ML-HSE06 gives Ba7SnTa32O88 (space group P312) a refractive index of 2.02.

ML-HSE06 gives ZnCaS2 (space group R-3m, #166) a refractive index of 2.22.